Machine-learning estimates, not calculations

1. 4H-SiC, complex of vanadium replacing Si and Se replacing Si: ML-hybrid DFT (HSE06) (remark: shallow levels aren't counted) E(2+/+) - E_VBM 1.07 eV
2. polar orthorhombic HfO2, N-on-O substitution with the N_O substitutional defect as its nearest neighbour: estimated HSE06 (remark: shallow levels aren't counted) +2/+1 thermodynamic level (from VBM) 2.49 eV
3. α-quartz SiO2, C_O substitutional defect and the Be_Si substitutional defect on neighbouring sites: estimated HSE06 (remark: shallow levels aren't counted) E(-1/-2) − E_VBM 5.84 eV
4. beta-Ga2O3 (C2/m), 1NN complex of an extra Co atom between lattice sites with the Zr-on-Ga substitution: surrogate HSE06 reaction energy gain for Zr_Ga(+1) + Co_i(+2) → Zr_Ga–Co_i(+3) -0.91 eV
5. InGaZnO4 (P2/m), S substituting for O immediately neighbouring substitutional Li on the Zn site, an ordered alloy: estimated HSE06 association energy for Li_Zn(-1) + S_O(+4) → Li_Zn–S_O(+3) 2.47 eV
6. α-GaN, F on N's site next to Ta on Ga's site: ML-predicted HSE06 (remark: shallow levels aren't counted) position of the +1/0 level above the VBM 2.82 eV
7. α-Al2O3, complex of one H atom in an interstitial position and Sn substituting for Al at nearest-neighbour separation: ML-predicted HSE06 binding energy with pair and constituents neutral 2.77 eV
8. AlN (P63mc), manganese migration by the interstitial mechanism, wurtzite, charge +1: estimated r2SCAN migration barrier 2.51 eV